Estimates from a network trained on simulations for materials that may not exist.

We ran ML-r²SCAN on Lu in contact with Si(110), with segregated C and found that its specific interface energy γi is -1.4 J m-2.
When SiAs2Se7 in P21/c is calculated with ML-r2SCAN+rVV10, the formation enthalpy is -0.2 eV per atom.